crystal  space group  case  functional  remark  result
RuTi<sub>2</sub>Ba<sub>6</sub>O<sub>12</sub>  C2/m, #12  -  ML-r2SCAN  -  κ<sub>L</sub>,min 1.02 W m-1 K-1
K<sub>2</sub>SiSeS<sub>2</sub>  C2/m, #12  -  ML-r2SCAN+rVV10 shifted to the HSE06 gap  -  refractive index n (λ → ∞) 1.96
Au<sub>2</sub>PdCa<sub>2</sub>  C2/m, #12  -  ML-r2SCAN  -  reflectivity (633 nm) 49.2 %
Ni<sub>2</sub>V<sub>2</sub>Se<sub>2</sub>O<sub>13</sub>  P2<sub>1</sub>, #4  -  ML-r2SCAN+U+rVV10  -  ZPVE 77 meV per atom
Co<sub>3</sub>Ta<sub>30</sub>HfSi<sub>4</sub>  I4/mmm, #139  -  ML-r2SCAN  -  wavelength of the reflectance dip 450 nm
Zn<sub>2</sub>Ga<sub>8</sub>Ag<sub>3</sub>As<sub>8</sub>Au<sub>3</sub>  R3m, #160  -  ML-r2SCAN  -  root-mean-square Fermi velocity 5.35 ×10⁵ m/s
Ru<sub>10</sub>In<sub>12</sub>YLa  R3m, #160  -  ML-r2SCAN  -  root-mean-square Fermi velocity 2.24 ×10⁵ m/s
Sr<sub>5</sub>In<sub>2</sub>Ir<sub>5</sub>  I4mm, #107  -  ML-r2SCAN  -  total density of states (TDOS) at E<sub>F</sub> 0.573 per eV per atom
Ga<sub>4</sub>Zr<sub>3</sub>MnLa<sub>2</sub>  P-4m2, #115  -  ML-r2SCAN  -  shear-wave speed c<sub>s</sub> 2.39 km s⁻¹
NdTlTe<sub>2</sub>  R-3m, #166  at 300 K  ML-r2SCAN+rVV10  -  lattice contribution to the thermal conductivity with 100 nm grains 1.00 W m-1 K-1
Ni<sub>9</sub>Zn<sub>7</sub>VGe  Pmmn, #59  -  ML-r2SCAN  -  Poisson ratio 0.337
LaAgAs2  Fmm2  -  ML-r2SCAN  -  imaginary part of the interband dielectric function at 0.75 eV 7.7
Cu<sub>9</sub>ZnPr<sub>2</sub>Ca<sub>7</sub>O<sub>20</sub>  Fmm2, #42  -  ML-r2SCAN+U  4f moments left out  net spin moment 0.001 μB per atom
BaCo<sub>2</sub>As<sub>2</sub>O<sub>8</sub>  R-3, #148  (01-15) surface plane, from the bulk band edges  ML-r2SCAN+U  -  electron affinity 3.79 eV
Mo<sub>2</sub>LuKO<sub>8</sub>  C2/c, #15  -  ML-HSE06  -  sub-gap reflectivity R 0.102
MnHo<sub>2</sub>Ge<sub>6</sub>  Cmce, #64  -  ML-r2SCAN  -  ρ<sub>0λ</sub> product 27.2 ×10⁻¹⁶ Ω m²